Estimates, from a fitted model

# ML-estimated band gap energy [eV]; ML-estimated elastic modulus [GPa]; ML-estimated formation enthalpy [eV/atom]; ML-estimated bulk modulus B [GPa]; ML-estimated CTE [ppm/K]
Zr0.8Hf0.2W2O8, 4.06, 86, -2.62, 85, -8.8
Ge0.98Sn0.02Te, 0.64, 52, -0.22, 35.9, 14.9
Pb0.97Ge0.03S, 0.49, 71, -0.50, 52, 20.7
RbMnSb0.6N0.4, 0.84, 42.4, -0.40, 27.7, 22.7
Se0.05Te0.95, 0.36, 40.7, -0.02, 20.1, 26.8
Sr0.99Ba0.01S, 4.31, 85, -2.46, 56, 13.8
AgPd3S4, 0.96, 61, -0.31, 92, 8.7
V0.97W0.03O2, 0.63, 200, -2.49, 198, 10.7
PH4.96Rb0.04NO3, 6.66, 28.0, -1.22, 20.7, 28.2
Si0.8C0.2, 1.12, 216, 0.01, 130, 3.2
AlIrO8V2, 1.97, 147, -2.21, 105, 4.5
LiIn0.92Al0.08Te2, 1.85, 29.4, -0.70, 28.1, 10.0
TaAgPbO4, 3.04, 86, -1.92, 80, 10.0
Zn2BiPO6, 3.31, 103, -1.96, 87, 9.2
AgAl0.98Ga0.02Te2, 2.19, 46.4, -0.43, 44.4, 7.2
K4I1.92Br0.08O, 2.74, 22.2, -1.55, 16.2, 31.7
RbFeSbSe3, 0.97, 24.2, -0.65, 19.4, 22.2
GdGa0.04Fe0.96O3, 2.26, 216, -2.83, 187, 9.7
Rb2NiSn3S8, 1.76, 36.1, -0.77, 25.3, 17.7
GaAs0.77Bi0.23, 0.48, 93, -0.29, 70, 6.2
Zn0.96Mn0.04O [P63mc], 3.30, 114, -1.81, 142, 4.3
Ge0.1Pb0.9Se0.91S0.09, 0.29, 61, -0.47, 48.2, 19.5
Zn0.95Mn0.05Te, 2.30, 57, -0.58, 49.5, 8.1
In1.87Ga0.13HgSe4, 1.42, 42.7, -0.54, 34.0, 8.9